Compound & Theory & ΔE_v (CdF2 relative to Ca4Sb2O) [eV] \\
\hline
Fm-3m CdF2(110) on I4/mmm Ca4Sb2O(001), fit 2 & ML-r2SCAN+rVV10 with HSE06 band edges & -5.21 \\